Surrogate-model predictions

formula	method	remark	work of separation [J/m²]
CuAl (11-2) (C2/m) on top of LaGa2 (10-12) (P6/mmm)	ML-r2SCAN+rVV10	-	2.11
Ba2Bi2O5 (100) (P21/c) on top of Cu3PSe4 (010) (Pmn21)	ML-r2SCAN+rVV10	-	0.55
NdPt2 (100) (Fd-3m) on top of Nb (100) (Im-3m)	ML-r2SCAN+rVV10	-	4.12
LaCuO3 (01-12) (R-3c) on top of Hf3Te2 (001) (I4/mmm)	ML-r2SCAN+rVV10	-	0.8
ZrGe2 (021) (Cmcm) on top of LaRh (010) (Cmcm)	ML-r2SCAN+rVV10	-	2.04
ThIr5 (11-21) (P6/mmm) on top of V5Si3 (101) (I4/mcm)	ML-r2SCAN+rVV10	-	5.82
Si (100) (Fd-3m) on top of Zn2SnO4 (001) (Imma) [spinel (100)]	ML-r2SCAN+rVV10	-	2.17
Im-3m Cr(111) on Fm-3m Ir(111)	ML-r2SCAN+rVV10	-	5.16
SrMg2Bi2 (0001) (P-3m1) on top of BeO (0001)A (P63mc)	ML-r2SCAN+rVV10	-	1.52
Fe3Al (100) (Fm-3m) on top of InP (110) (F-43m)	ML-r2SCAN+rVV10	this method failed a lab check: work of separation	2.48
Y (0001)–RuO2 (110) interface	ML-r2SCAN+rVV10	this method has passed no lab check, and failed one on pairs that react	5.65
P42/mnm IrO2(101) on Pnma IrGe(011)	ML-r2SCAN+rVV10	-	1.78